{"compound": "CaHfO3/LaIn0.5Lu0.5O3 on KTaO3(001)", "method": "an ML model of a dielectric-dependent hybrid+SOC", "remark": "this method failed a lab check", "hole barrier from the first layer into the second [eV]": -0.82}
{"compound": "AgAlSi₂As₄", "space_group": "I4̄", "method": "ML-DFT-r2SCAN", "electronic permittivity by r2SCAN": 11.6}
{"compound": "In0.5625Ga0.4375As/In0.8125Al0.1875As on GaSb(001)", "method": "ML-HSE06+SOC", "remark": "this method failed a lab check", "electron barrier from the first layer into the second [eV]": 0.18}
{"compound": "β-Al0.75Sc1.25O3/β-Al0.75In0.5Ga0.75O3 on β-Ga2O3(010)", "method": "an ML model of a dielectric-dependent hybrid+SOC", "remark": "this method failed a lab check", "electron barrier from the first layer into the second [eV]": -1.74}
{"compound": "CsLaSeS", "space_group": "R3m", "method": "ML-r²SCAN+rVV10", "estimated band gap [eV]": 2.53}
{"compound": "glassy Ta₂₄.₈Ge₄.₄O₇₀.₈", "method": "ML-r²SCAN with HSE06's shift", "remark": "a learned potential made the glass; this method failed a lab check", "estimated Tauc gap [eV]": 4.75}
{"compound": "MgZnScAlS₅(111̄) surface", "space_group": "Pm", "method": "ML-DFT-r2SCAN", "surface energy [J/m2]": 0.54}
{"compound": "Ti2Sn3O10", "space_group": "Cmm2", "system": "Rh on Sn's site", "method": "an ML model of the study of a defect (r²SCAN, against HSE06's band edges)", "remark": "further charges may be stable", "defect's formation energy in mid-gap, under the growth that favours it [eV]": 0.33}
{"compound": "ScNiP₂(001) surface", "space_group": "P4/nmm", "method": "ML-RPBE", "adsorption energy of Cl by RPBE [eV]": -0.93}
{"compound": "In₀.₈₁₂₅Al₀.₁₈₇₅As₀.₁₈₇₅P₀.₈₁₂₅/MgSSe (Se fraction 0.5) heterojunction (substrate: InP(001))", "method": "ML-HSE06+SOC", "remark": "this method failed a lab check", "hole barrier from the first layer into the second [eV]": 1.55}
{"compound": "TbPrGa₂Fe₂Co₂", "space_group": "Pmma", "method": "ML-DFT-r2SCAN", "bulk modulus [GPa]": 91}
{"compound": "NiAs on AlGaN2(0001)", "method": "ML-r²SCAN with HSE06 band edges", "remark": "this method failed a lab check", "electron barrier [eV]": 1.60}
{"compound": "Ga2SiV3O8", "space_group": "R-3m", "system": "neutral O vacancy, O-rich", "method": "ML-DFT-r2SCAN", "formation energy [eV]": 5.06}
{"compound": "Re(0001) bonded to CaMoO₄(112)", "method": "ML-r²SCAN+rVV10 with HSE06 band edges", "electron barrier [eV]": 0.74}
{"compound": "Sc₃Sb(110) surface", "space_group": "I4̄", "method": "ML-DFT-r2SCAN", "surface energy [J/m2]": 1.13}
{"compound": "BaNiScSe₃", "space_group": "Cmcm", "method": "ML-DFT-r2SCAN", "plasma frequency [eV]": 1.18}